Approximate values from a learned model for known or invented materials (not simulated directly):

Calculations on the (101) Mn₃Pd₆Pb surface (P4/mmm, no. 123) with ML-r2SCAN yield a surface energy of 1.43 J/m2.